Estimates, from a fitted model

Columns: ML-estimated highest phonon frequency [wavenumbers]; ML-estimated average volume per atom [Å³]; ML-estimated formation energy [eV/atom]; ML-estimated bulk modulus [GPa]
Rb3Be2I7, 446 40.1 -1.25 12.1
Ca3MoO6, 782 12.91 -2.94 123
I2O7, 910 14.39 -0.14 28.2
ordered SrAl2AgTe4.5S1.5, 433 28.7 -0.84 31.7
LiGeVO, 595 12.16 -1.38 102
GaTi, 272 15.97 -0.48 116
Sr2MoO5, 888 14.79 -2.81 70
Ni0.98Mn0.9024Pt0.0576Bi, 225 18.53 -0.14 83